Surrogate-model predictions

[ML-estimated r2SCAN+rVV10] HfTe2(0001) (P-3m1)/Rb2P3(111) (Fmmm) junction (remark: this method failed a lab check: work of separation): work of separation = 0.5 J/m²
[ML-estimated r2SCAN+rVV10] Pa(101) (I4/mmm)/PbSe(100) (Fm-3m) junction (remark: this method failed a lab check: work of separation): work of separation = 2.3 J/m²
[ML-estimated r2SCAN+rVV10] CuAl(001) (C2/m)/Ti3Al(0001) (P63/mmc) junction: work of separation = 3.4 J/m²
[ML-estimated r2SCAN+rVV10] Pnma SrNbO3(010) on C2/m BiSe2(100) (remark: this method failed a lab check: work of separation): work of separation = 1.9 J/m²
[ML-estimated r2SCAN+rVV10] Fm-3m Ir(110) on P6/mmm SrPd5(0001): work of separation = 4.4 J/m²
[ML-estimated r2SCAN+rVV10] Ti2C(110) (Fd-3m)/Nb3Sn(110) (Pm-3n) junction: work of separation = 4.3 J/m²
[ML-estimated r2SCAN+rVV10] Na2PtO2(011) (Immm)/Sc2S3(001) (Fddd) junction: work of separation = 1 J/m²
[ML-estimated r2SCAN+rVV10] TiSb2(110) (I4/mcm)/CaGa4O7(100) (C2/c) junction (remark: this method failed a lab check: work of separation): work of separation = 1.7 J/m²